{"formula": "RbTaO3", "sg": "Pnna", "xc": "ML-r2SCAN", "predicted band gap [eV]": 3.9}
{"formula": "Pd3Sb2S2", "sg": "C2/m", "case": "(310) surface", "xc": "ML-r2SCAN+rVV10", "surface formation energy [J/m²]": 0.7}
{"formula": "CsScAl9W2O20", "sg": "P1", "xc": "ML-r2SCAN", "conduction-band effective mass [m_e]": 11}
{"formula": "Sr3PN", "sg": "Pm-3m", "xc": "ML-HSE06", "predicted band gap [eV]": 1.2}